## interface of InGaAs (68.75% In) with Al0.5625Ga0.4375As0.4375Sb0.5625 on InP(110)
ML-HSE06+SOC results
remark: this method failed a lab check
ΔEv (In0.6875Ga0.3125As relative to Al0.5625Ga0.4375As0.4375Sb0.5625): -0.15 eV

## Pd6Co2Zn3V4Mg9 (10-10) surface (No. 189)
ML-r²SCAN results
surface energy σ: 1.26 J m⁻²

## Cu3Ta10Mg2Sr15O45 (No. 10)
ML-r2SCAN+U results
estimated Eg: 1.78 eV

## amorphous Bi65Zr35 oxide
ML-r2SCAN+rVV10 results
remark: a learned potential made the glass
modulus of elasticity: 63 GPa

## Fe(110)/TiSi(110) stack
ML-r2SCAN+rVV10 results
remark: this method failed a lab check
interfacial cleavage energy: 3.62 J m⁻²

## MnGe3Si8N16 (Pm)
ML-HSE06 results
estimated Eg: 1.78 eV

## Hf2Fe17 (P63/mmc), (10-13) surface
ML-r²SCAN results
surface energy σ: 2.45 J m⁻²

## Zr4WGe3 (P4/mmm)
ML-r²SCAN results
estimated Eg: 0.00 eV

## Sr2AuO2F (R-3m)
ML-HSE06 results
estimated Eg: 3.96 eV

## TaAs3Pd2W (No. 187)
ML-r²SCAN results
free-carrier plasma frequency: 3.00 eV

## Cu2Li4Te2Se (No. 164), Cu vacancy, in the growth that favours it most
ML-r2SCAN+rVV10 with HSE06 band edges results
remark: further charges may be stable
formation energy (EF = Eg/2): -0.64 eV

## Cr3SrGe2Te6Se2 (10-2) surface (No. 11)
ML-r2SCAN+rVV10 results
surface energy σ: 0.52 J m⁻²

## Mg7SnOs16O32 (I-42m)
ML-r2SCAN+U results
shear modulus: 58 GPa

## arsenic monosulfide (No. 63)
ML-rev-vdW-DF2 results
enthalpy of formation: 0.01 eV per atom

## PdRbS (No. 12)
ML-PBEsol results
ρ(300 K): 50 μΩ-cm

## interface of AlGaSb (75% Al) with In0.8125Al0.125Ga0.0625As0.75Sb0.25 on GaSb(001)
ML-HSE06+SOC results
remark: this method failed a lab check
ΔEc (In0.8125Al0.125Ga0.0625As0.75Sb0.25 relative to Al0.75Ga0.25Sb): -1.17 eV

## CuBa2TeO6 (No. 2)
ML-HSE06 results
high-frequency dielectric constant: 3.97

## Mo5Sc25N29 (No. 83), neutral N vacancy, N-rich
ML-PBEsol results
E_form: 1.44 eV

## MnBiRbI6 (No. 149)
ML-r2SCAN+U results
effective mass of a hole (m*h): 5.6 m0

## Sc2Se2O (131) surface (No. 12), from the bulk band edges
ML-r²SCAN results
E_vac − E_VBM: 5.48 eV

## amorphous Ti55Hf30Zr10Si5 oxide
ML-r2SCAN+rVV10 results
remark: a learned potential made the glass
formation energy: -3.45 eV per atom

## PtSr2I (100) surface (No. 11)
ML-r2SCAN+rVV10 results
WF: 3.19 eV

## HfThBa2O6 (No. 225), O vacancy (V_O) diffusion, ion charge: -2, path: the easiest
ML-HSE06 on a learned potential's paths results
activation energy for migration: 0.53 eV

## melt-quenched amorphous Te-W-Si-O (cation ratio Te:W:Si = 72:25:3)
ML-r²SCAN results
remark: a learned potential made the glass
static dielectric constant: 23.3